Estimates, from a fitted model

Each compound, then its ML-estimated forbidden gap [electron volts]
CsEu2PSe10 (Pc) = 1.3
Cs1.6Na0.4HgSe2H4O2 = 2.3
GaH3 = 5.7
Ce0.88Gd0.12O2 = 3.1
Cl0.95N0.05F3 = 3.5
CsAl7Se11 = 3.2
Na3Mg3Si6N11 = 4.9
Mn0.73Sm1.27CoO4 = 1.3
hexagonal Cs0.85In0.15NiI3 (#194) = 1.3
Na2.85Rb0.15SmBr6 = 4.6
Cd0.02In0.97Te0.03P0.98 = 1.4
Gd2FeYO6 = 2.6
AgVTe2 = 0.14
K3Bi2P2.9As0.1O12 = 3.6
Zn0.54Cd0.46Se = 2.1
Tl0.78In0.8Sn0.22Se2 = 1.7
Zn0.0225Cd0.7275In2.1Ag0.2Te4 = 0.9
Rb6ZnSe4 = 2.7
Sr0.2Pd0.8O (P42/m) = 0.37
Na3InB2O6 = 4.4
CrBa0.05Pb0.95O4 = 2.3
CoAlBr4 = 3.2
Ca3Se3ClS8 = 2.4
Na1.98Ag0.02SrSnS4 = 3.1